These calculated values have been blurred a little, so none is exact

approximate HSE06 predicts that N on O's site in HfZrO4 in Pc (an ordered alloy) (remark: the host may rearrange around N_O(+5); N_O(+5) may not be converged) has a transition level above valence band (+5/+3) of 1.17 eV. approximate r2SCAN gives the +2 state of Fe on interstitial sites in GeO2 in P42/mnm (rutile) (remark: At the highest saddle the closed shell isn't the lowest electronic state; If the spin changes on the way, to 4 unpaired electrons, the barrier in r2SCAN could be as low as 0.62 eV; If the spin changes on the way, to 2 unpaired electrons, the barrier in r2SCAN in the smaller cell could be as low as 1.18 eV) a migration barrier (along [0 0 1]) of 2.98 eV. approximate r2SCAN predicts that the 0 state of Ru in interstitial configuration in WS2 in P63/mmc (bulk 2H, unpaired electrons: 2) has a hopping barrier for long-range diffusion (within the (0 0 1) plane) of 1.27 eV. approximate HSE06 gives the nearest-neighbour pair of a single C atom replacing O and a single H interstitial in α-Al2O3 a reaction energy gain for C_O(-1) + H_i(+1) → C_O–H_i(0) of 2.66 eV. approximate HSE06 predicts that Cl on C's site next to P on Si's site in 4H-SiC has a charge transition level (+3/+2) below the conduction band minimum of 1.96 eV. approximate HSE06 predicts that a vacancy on the O sublattice and Ca occupying one Hf site on neighbouring sites in monoclinic HfO2 in P21/c (remark: the host may rearrange around Ca_Hf–v_O(+2); a lower state of Ca_Hf–v_O(+2) may be missing; the host may rearrange around Ca_Hf(0)) has an energy gain upon Ca_Hf(0) + v_O(+2) → Ca_Hf–v_O(+2) of 1.11 eV. approximate HSE06 gives substitutional Li on the Al sublattice beside a Ga atom occupying an Al site in wurtzite AlN a +1/0 ionization level above the VBM of 0.73 eV. approximate HSE06 predicts that the 1NN complex of the H_i defect with a single La atom replacing Hf in hafnon (HfSiO4) has an association energy for La_Hf(0) + H_i(+1) → La_Hf–H_i(+1) of 0.41 eV. approximate HSE06 gives the nearest-neighbour configuration of the N monovacancy and substitutional O on the N site in wurtzite GaN a +4/+2 level, VBM-referenced of 0.17 eV. approximate HSE06 predicts that a nearest-neighbor pair of a vacant Mg site and Al substituting for Mg in B1 MgO has a stabilization energy of the pair in Al_Mg(+1) + v_Mg(-1) → Al_Mg–v_Mg(0) of 0.26 eV. approximate r2SCAN predicts that mobile interstitial In, q = +3 in ZnS (zinc-blende) (remark: In r2SCAN a form with the displaced host atom further from the guest, or the host further rearranged, lies up to 0.3 eV below the lowest compact form) has a migration enthalpy (in all three dimensions) of 2.05 eV.